Estimated by a model fitted to DFT

* β-Ga₂O₃, iron-hafnium pair (Fe(Ga)–Hf(Ga)): ML-estimated DFT-HSE06 (remark: shallow levels aren't counted) transition level above valence band (+1/0) 3.24 eV
* zincblende GaAs (space group No. 216), gallium-sodium pair (Ga(As)–Naᵢ): ML-DFT-HSE06 binding energy (positive if they attract) (Ga_As(0) + Na_i(+1) → Ga_As–Na_i(+1)) 0.27 eV